ML-r2SCAN with spin–orbit coupling gives Rb2AgBiBr6 (space group Fm-3m) a spin splitting of the valence band of 0.00 meV.
ML-r2SCAN with spin–orbit coupling gives PtAs2O6 (space group Pmna) a spin splitting of the valence band of 0.00 meV.
ML-r2SCAN with spin–orbit coupling predicts that BaMoO2(SeO3)H (space group Pbca) has a spin splitting of the valence band of 0.00 meV.
ML-r2SCAN with spin–orbit coupling predicts that CuH20C18N4Cl2O14 (space group C2/c) has a spin splitting of the valence band of 0.00 meV.
ML-r2SCAN with spin–orbit coupling gives Rb2ScSbTe4 (space group P2/m) a spin splitting of the valence band of 0.00 meV.
ML-r2SCAN with spin–orbit coupling predicts that Na3DyAc2Te6 (space group C2/m) has a spin splitting of the valence band of 0.00 meV.
ML-r2SCAN with spin–orbit coupling predicts that Na3ErI6 (space group C2) has a spin splitting of the valence band of 0.05 meV.
ML-r2SCAN with spin–orbit coupling gives C2H14N6O6Ge2Zn (space group Fdd2) a spin splitting of the valence band of 0.02 meV.